Neural-network predictions for materials that may not exist.

We ran ML-HSE06 + spin-orbit coupling on In0.25Al0.125Ga0.625N/In0.125Al0.875N on GaN(0001) (remark: this method failed a lab check) and found that its hole barrier from the first layer into the second is 0.6 eV.